ML estimates for materials that may not exist:

## ScWN3 [P2_1/m, #11]
ML-r2SCAN results
average LO phonon energy: 81.4 meV

## Tl3PbBr5 [Cc]
ML-r2SCAN+rVV10 and r2SCAN results
average LO phonon energy: 15.8 meV

## Rb2NaAu3(CN)6 [P6_3/mmc, #194]
ML-r2SCAN results
average LO phonon energy: 17.6 meV

## Na2GeO3 [Cmc2_1, #36]
ML-r2SCAN results
average LO phonon energy: 61.0 meV

## KNdTe2 [R-3m]
ML-r2SCAN+rVV10 and r2SCAN results
average LO phonon energy: 19.9 meV

## ordered Ba0.5Sr0.25Ca0.25Se [P2/m, #10]
ML-r2SCAN+rVV10 and r2SCAN results
average LO phonon energy: 24.7 meV

## SrCaGa4O8 [Imm2]
ML-r2SCAN results
average LO phonon energy: 44.3 meV

## FrBe2(BO3)F2 [R-3c]
ML-r2SCAN results
average LO phonon energy: 48.4 meV